Rough figures, taken from calculations and perturbed at random.

The short answer is that the approximate r2SCAN migration barrier (in all three dimensions) for migration of the Ge_Y–V_Y pair in cubic Y2O3 (Ia-3, bixbyite, doubly negative) is about 2.55 eV.
Method: approximate HSE06; property: metastable transition level below conduction band (+5/+4); structure: the C_O-Sc_Zr complex in monoclinic ZrO2 (P21/c); value: 1.97 eV.
Approximate HSE06 valence band offset (AlAs less GaAs) for the AlAs/GaAs(001) interface: about -0.8 eV.
Entry for a BAs (111)B/PbTi3O7 (001) junction: approximate r²SCAN+rVV10 with HSE06 band edges conduction offset (film less substrate) = about 1.31 eV.
Density functional theory with approximate HSE06 puts the partition energy (inside In0.5Ga0.5P less inside GaAs) for substitutional Be on the Ga or In site at the In0.5Ga0.5P/GaAs(001) heterointerface (1.56×10¹⁴ per cm²) at 0.33 eV.
In approximate r²SCAN+rVV10 with HSE06 band edges, the hole barrier from the lower sheet into the upper associated with MoSi2N4/HfNCl bilayer (remark: this method failed a lab check: barrier for holes) is about -1.8 eV.
The approximate HSE06 value of the metastable transition level above valence band (-1/-2) for C on O's site next to Ti on Hf's site in HfZrO4 (Pc, an ordered alloy) is about 2.58 eV.
As for the Si0.5Ge0.5/Si(110) heterostructure with an interfacial Ge or Si atom replaced by Se (0.6×10¹⁴ per cm²) (remark: the alloy is an ordered stand-in), the segregation energy (from the interior of Si0.5Ge0.5) with approximate r2SCAN comes out at -0.04 eV.
The predicted binding energy (positive if they attract) (Zn_Ga(-1) + Zn_Ga(-1) → Zn_Ga–Zn_Ga(-2)) for Zn on Ga's site next to Zn on Ga's site in zinc-blende GaAs (F-43m), using approximate HSE06, is -0.1 eV.
Evaluating the electron barrier from the first layer into the second for the AlAsSb (Sb content 87.5%)/CdSe heterojunction, strained to GaAs0.25Sb0.75 (110) (remark: this method failed a lab check: barrier for electrons) with approximate HSE06 with spin–orbit coupling gives -0.89 eV.
Within approximate HSE06, the segregation energy (from the interior of AlAs) for substitutional In on the Al or Ga site at the AlAs/GaAs(001) heterointerface (1.56×10¹⁴ per cm²) comes to 0.04 eV.
Turning to Ge on C's site next to interstitial C in C (Fd-3m) (remark: Ge_C–C_i(-2) may not be converged), the approximate r2SCAN transition level above valence band (-1/-2) amounts to 4.43 eV.
The approximate r²SCAN+rVV10 with HSE06 band edges functional places the conduction offset (film less substrate) for Fddd InOF(011) on Fm-3m LaP(100) at about -0.43 eV.
Entry for P63/mmc LiNbO2(0001) on R-3 ZnPdF6(0001): approximate r²SCAN+rVV10 with HSE06 band edges conduction offset (film less substrate) = about 0.88 eV.
The migration barrier (in all three dimensions) for migration of the indium interstitial in cubic CdTe (F-43m, zinc-blende, triply positive) (remark: In r2SCAN a form with the displaced host atom further from the guest, or the host further rearranged, lies up to 0.6 eV below the lowest compact form), according to approximate r2SCAN, is 0.82 eV.
For a Ni2Si/Si (110) Schottky junction, with segregated B (remark: this method failed its lab check), we find the approximate r²SCAN with HSE06 band edges hole barrier to be about 0.45 eV.
